Machine-learning estimates, not calculations

When Cu on Si's site next to interstitial Cu in alpha-quartz SiO2 in P3221 is calculated with ML-estimated DFT-HSE06, the binding energy (positive if they attract) (Fermi level at mid-gap) is 3.52 eV.

When C on Ga's site next to Ga on As's site in zinc-blende GaAs in F-43m is calculated with ML-DFT-HSE06, the binding energy (positive if they attract) (between neutral defects) is 2.26 eV.